# Estimates from a network trained on simulations for possibly hypothetical materials (not first-principles results)

ML-r2SCAN gives NaAu2Al2 in P4/nmm a predicted bandgap energy of 0.00 eV.

ML-r²SCAN+rVV10 gives Si3O2S4 in Pnnm a predicted bandgap energy of 4.07 eV.

ML-r²SCAN+rVV10 gives CsAgK6Si8O20 in Pm a predicted bandgap energy of 3.69 eV.

ML-r2SCAN gives Y2Ga2Sn in P4/mbm a predicted bandgap energy of 0.00 eV.